Estimates, from a fitted model

ML-estimated E_g [eV]:
CdSe0.95S0.05 is 1.74
PrSc15O24 is 5.89
orthorhombic YVSe1.96S0.04O8 (Aem2) is 2.66
Sr3Ag3P3W2S16 is 2.30
AgEr(PSe3)2 is 1.87
AlZnAsS is 2.50
Cs2Re2Se0.25S4.75 is 1.45
Sr2YInTe5 is 1.42
Pr2Se2Te is 1.70
Bi4.25Gd0.75IO7 is 2.23
Ba3V0.5P1.5O8 is 3.45
Cd0.2In2.4Ag0.4Te3.6S0.4 is 0.83
CuSbBaTe2.5Se0.5 is 0.81
Rb2Ta2B6O15 is 4.55
AgHgAs0.9Sb0.1S3 is 1.95
TlPbSbSe4 is 0.86
Rb2CaGa2Te5 is 1.59
AlSi0.2AgGe0.8Se4 is 2.32
monoclinic RbLaSnSe4 (P21) is 2.11
InP0.97Sb0.03 is 1.28
KDy2Ag3S5 is 2.32
Cu8SnS6 is 1.24
PrSmS3 is 2.15
SnBi1.4Sb0.6Te4 is 0.21
PbMo0.8W0.2O4 is 3.44
Na4YAs3S7 is 2.30
Sr0.9Ba0.1Fe2O4 is 2.52
Cs4Ca2MgSi1.8Ti0.2N6 is 2.68
K2Cd3(B4O7)4 is 4.51
InBi2Se4Cl is 1.12
K2SrSnS4 (I-42m) is 3.19
RbMgBr3 is 6.33